Estimated by a model fitted to DFT

We ran ML-estimated r2SCAN+rVV10 on Pm-3m LaZn(100) on Fm-3m TbTe(100) and found that its work of separation is 1.4 J/m².

We ran ML-estimated r2SCAN+rVV10 on a film of tetragonal Hf₂Ge(101) on cubic CaSe(100) (remark: this method failed a lab check: work of separation) and found that its work of separation is 1.1 J/m².

We ran ML-estimated r2SCAN+rVV10 on a film of orthorhombic Nb₂C(100) on cubic V₃Ge(100) and found that its work of separation is 5 J/m².

We ran ML-estimated r2SCAN+rVV10 on Pm-3n W(100) on R-3c AlF3(01-12) (remark: this method failed a lab check: work of separation) and found that its work of separation is 0.9 J/m².

We ran ML-estimated r2SCAN+rVV10 on Ce(001)/CuAl2-structured Ni₂B(112) (remark: this method has passed no lab check, and failed one on pairs that react) and found that its work of separation is 3.9 J/m².

We ran ML-estimated r2SCAN+rVV10 on Os(0001)/zircon-structured HfSiO₄(101) (remark: this method failed a lab check: a work of adhesion's change between two substrates) and found that its work of separation is 1.2 J/m².

When P-6m2 TaN(10-10) on Pm-3m NdCd(100) is calculated with ML-estimated r2SCAN+rVV10, the work of separation is 2.6 J/m².

When a film of hexagonal LaCu₂(0001) on cubic LuS(100) is calculated with ML-estimated r2SCAN+rVV10, the work of separation is 1.8 J/m².

When Ca(001) on TaB(111) (CrB structure) is calculated with ML-estimated r2SCAN+rVV10 (remark: this method has passed no lab check, and failed one on pairs that react), the work of separation is 2.2 J/m².

When a film of cubic MgCu₂(100) on monoclinic ScNbO₄(010) is calculated with ML-estimated r2SCAN+rVV10 (remark: this method failed a lab check: work of separation), the work of separation is 1.4 J/m².

When a film of rhombohedral Bi(01-12) on tetragonal V₅Si₃(100) is calculated with ML-estimated r2SCAN+rVV10, the work of separation is 2.9 J/m².

When a film of tetragonal Ta₂Se(001) on cubic TaIr₃(100) is calculated with ML-estimated r2SCAN+rVV10, the work of separation is 1.7 J/m².

When a film of tetragonal Zr₃Te(110) on hexagonal NbAu₂(11-20) is calculated with ML-estimated r2SCAN+rVV10, the work of separation is 4.1 J/m².

We ran ML-estimated r2SCAN+rVV10 on Ga(010) on TiSi-ended Ti5Si3(10−11) (Mn5Si3 structure) (remark: this method has passed no lab check, and failed one on pairs that react) and found that its work of separation is 2.8 J/m².

When a film of cubic Co(110) on rhombohedral GeTe(11-20) is calculated with ML-estimated r2SCAN+rVV10 (remark: this method failed a lab check: work of separation), the work of separation is 2.6 J/m².

We ran ML-estimated r2SCAN+rVV10 on a film of cubic TbMg(100) on hexagonal Zr₂N₂S(0001) (remark: this method failed a lab check: work of separation) and found that its work of separation is 2.6 J/m².

When a film of trigonal MgCl₂(0001) on cubic CdSe(100) is calculated with ML-estimated r2SCAN+rVV10, the work of separation is 0.2 J/m².

When a film of tetragonal Sn(100) on hexagonal InN(11-20) is calculated with ML-estimated r2SCAN+rVV10 (remark: this method failed a lab check: work of separation), the work of separation is 1.6 J/m².

We ran ML-estimated r2SCAN+rVV10 on P-31c Ti3O(0001) on Pm-3m YMg(111) and found that its work of separation is 2.9 J/m².

When a film of cubic HoRh(111) on cubic HoTl(110) is calculated with ML-estimated r2SCAN+rVV10, the work of separation is 2.7 J/m².

We ran ML-estimated r2SCAN+rVV10 on a film of tetragonal ZrAl₃(001) on hexagonal Ru₂B₃(10-12) and found that its work of separation is 4.2 J/m².

We ran ML-estimated r2SCAN+rVV10 on a film of orthorhombic Sc₂Te₃(001) on monoclinic BaBiO₃(10-1) and found that its work of separation is 1.2 J/m².

When a film of tetragonal NbP(103) on orthorhombic Ni₃B(011) is calculated with ML-estimated r2SCAN+rVV10, the work of separation is 3.9 J/m².

We ran ML-estimated r2SCAN+rVV10 on Fd-3m Ge(111) on R-3m RbTmO2(0001) and found that its work of separation is 0.4 J/m².

When a film of tetragonal HgCdTe₂(100) [zincblende (110)] on tetragonal Ga₂AsP(112) [zincblende (110)] is calculated with ML-estimated r2SCAN+rVV10, the work of separation is 0.5 J/m².

We ran ML-estimated r2SCAN+rVV10 on a film of tetragonal MoSi₂(001) on hexagonal Pr(0001) and found that its work of separation is 3.3 J/m².

We ran ML-estimated r2SCAN+rVV10 on a film of orthorhombic TaNi₃(010) on tetragonal BiOCl(001) (remark: this method failed a lab check: work of separation) and found that its work of separation is 1 J/m².

We ran ML-estimated r2SCAN+rVV10 on a film of cubic Ti₂C(110) on trigonal Te(10-10) (remark: this method failed a lab check: work of separation) and found that its work of separation is 3.7 J/m².

We ran ML-estimated r2SCAN+rVV10 on Pm-3m SrMg(100) on R-3m Bi2Se3(0001) (remark: this method failed a lab check: work of separation) and found that its work of separation is 2.3 J/m².

We ran ML-estimated r2SCAN+rVV10 on P-4m2 AlGaAs2(112) [zincblende (110)] on F-43m AgI(110) and found that its work of separation is 0.4 J/m².

When Y(0001)/orthorhombic perovskite-structured YAlO₃(010) is calculated with ML-estimated r2SCAN+rVV10 (remark: this method failed a lab check: a work of adhesion's change between two substrates), the work of separation is 3.2 J/m².

We ran ML-estimated r2SCAN+rVV10 on a film of monoclinic TaSb₂(001) on orthorhombic PtSi(011) and found that its work of separation is 2.7 J/m².